Estimates, from a fitted model

Columns: ML-estimated total thermal conductivity [W/(cm K)]; ML-estimated volume per atom [Å³]; ML-estimated highest phonon frequency [cm-1]; ML-estimated bulk modulus K [GPa]; ML-estimated θ_D [K]
CsGaBr<sub>4</sub> (cesium tetrabromogallate), 0.0049 37.4 269 10.2 115
Fe<sub>0.6</sub>CW<sub>0.4</sub>, 0.19 9.28 788 294 535
PtTa<sub>2</sub>S<sub>6</sub>, 0.15 19.25 411 54 236
Pr2O2(SiO3), 0.027 14.37 948 110 411
NaSmSiTe2O10, 0.022 13.02 936 95 404
Ag<sub>3</sub>NbS<sub>3.91</sub>Se<sub>0.09</sub>, 0.009 25.0 421 26.4 182
Y<sub>0.96</sub>Al<sub>0.04</sub>VO<sub>4</sub> (I4<sub>1</sub>/amd, tetragonal), 0.09 13.25 897 133 477
SrBaSbS<sub>3</sub>F, 0.0078 25.4 395 35.3 230